Values estimated by a neural network (not first-principles results).

Compound	Functional	Remark	VBO (film − the substrate) [eV]
rhombohedral NaHF2(01-12) on a cubic AgCl(100) substrate	ML-r²SCAN+rVV10 with HSE06 band edges	-	-4.26
tetragonal ZnGa2S4(100) on a cubic Cu3NbS4(100) substrate	ML-r²SCAN+rVV10 with HSE06 band edges	-	-2.23
TiO2(110) [P4_2/mnm] on a monoclinic Ga2Se3(010) substrate	ML-r²SCAN+rVV10 with HSE06 band edges	-	-2.47
cubic TlCl(110) on a tetragonal CuGaS2(101) substrate, coincidence cell 2	ML-r²SCAN+rVV10 with HSE06 band edges	-	-1.19
Fm-3m CaO(100) on Cmce BaSiN2(010)	ML-r²SCAN+rVV10 with HSE06 band edges	-	-2.13
cubic SrO(100) on a SnSe(010) [Cmcm] substrate	ML-r²SCAN+rVV10 with HSE06 band edges	-	-1.96
cubic KMgF3(100) on a tetragonal Ga2Te5(121) substrate	ML-r²SCAN+rVV10 with HSE06 band edges	-	-3.91
orthorhombic Sr2PdO3(001) on an orthorhombic LaScO3(100) substrate	ML-r²SCAN+rVV10 with HSE06 band edges	-	1.53
I41/amd ScPO4(110) on R-3m SrCN2(01-12)	ML-r²SCAN+rVV10 with HSE06 band edges	-	-2.33
rhombohedral RbErS2(0001) on an orthorhombic BiCuS2(100) substrate, coincidence cell 2	ML-r²SCAN+rVV10 with HSE06 band edges	4f levels left out	0.53
cubic KMgF3(100) on a trigonal PtS2(0001) substrate	ML-r²SCAN+rVV10 with HSE06 band edges	-	-3.12
cubic ZnSe(100) on a tetragonal KrF2(101) substrate	ML-r²SCAN+rVV10 with HSE06 band edges	-	2.48